{"compound": "N13Nb3Te2W2Zn8", "space_group": "Cmc21, no. 36", "system": "calculated at 300 K", "method": "ML-r²SCAN", "percentage contribution of four-phonon processes to the scattering of heat-carrying phonons": 6.4}
{"compound": "Mg2S4Si", "space_group": "Pnma, no. 62", "system": "calculated at 300 K", "method": "ML-r²SCAN", "percentage contribution of four-phonon processes to the scattering of heat-carrying phonons": 5.23}
{"compound": "copper sulfate (CuSO4)", "space_group": "Pnma, no. 62", "system": "calculated at 300 K", "method": "ML-r2SCAN+U", "percentage contribution of four-phonon processes to the scattering of heat-carrying phonons": 18.9}
{"compound": "LaS6Y3", "space_group": "R-3, no. 148", "system": "calculated at 300 K", "method": "ML-r²SCAN", "percentage contribution of four-phonon processes to the scattering of heat-carrying phonons": 4.00}
{"compound": "CaFe2O6Sn", "space_group": "R3, no. 146", "system": "calculated at 300 K", "method": "ML-r2SCAN+U", "percentage contribution of four-phonon processes to the scattering of heat-carrying phonons": 3.67}
{"compound": "lithium zinc nitride (LiZnN)", "space_group": "P-1, no. 2", "system": "calculated at 300 K", "method": "ML-r²SCAN", "percentage contribution of four-phonon processes to the scattering of heat-carrying phonons": 7.5}
{"compound": "BaLa2S4", "space_group": "I-42d, no. 122", "system": "calculated at 300 K", "method": "ML-r2SCAN+rVV10", "percentage contribution of four-phonon processes to the scattering of heat-carrying phonons": 4.67}
{"compound": "BaMn2P2", "space_group": "I4/mmm, no. 139", "system": "calculated at 300 K", "method": "ML-r²SCAN", "percentage contribution of four-phonon processes to the scattering of heat-carrying phonons": 10.9}
{"compound": "Cu2MgO4", "space_group": "C2/c, no. 15", "system": "calculated at 300 K", "method": "ML-r²SCAN", "percentage contribution of four-phonon processes to the scattering of heat-carrying phonons": 7.2}
{"compound": "BaCu2F15Lu2Y", "space_group": "C2/c, no. 15", "system": "calculated at 300 K", "method": "ML-r²SCAN", "percentage contribution of four-phonon processes to the scattering of heat-carrying phonons": 10.6}
{"compound": "radium sulfide (RaS)", "space_group": "Fm-3m, no. 225", "system": "calculated at 300 K", "method": "ML-r2SCAN+rVV10", "percentage contribution of four-phonon processes to the scattering of heat-carrying phonons": 12.8}
{"compound": "La3Si5Mo3Se9S7", "space_group": "P1", "system": "at 300 K", "method": "ML-r²SCAN", "percentage contribution of four-phonon processes to the scattering of heat-carrying phonons": 5.9}